Estimates, from a fitted model

# ML-estimated enthalpy of formation from the elements [eV/atom]; ML-estimated Young modulus [GPa]; ML-estimated thermal conductivity k [W/(m K)]; ML-estimated Debye characteristic temperature [kelvins]; ML-estimated highest zone-center phonon frequency [cm-1]
AsCl3O, -0.81 15 1.2 160 862
Ta6Ti4O15, -2.87 230 5.1 460 747
VIn1.7Cu0.3, -0.05 130 2.9 280 265
Gd3Cd3P5, -0.98 90 2.4 270 306
V3.6Ge0.4, -0.20 200 11 470 325
OsHfGd, -0.42 120 12 220 193
NdK5, 0.06 3.8 35 95 137
Au2PClO4, -1.09 48 3.3 200 1109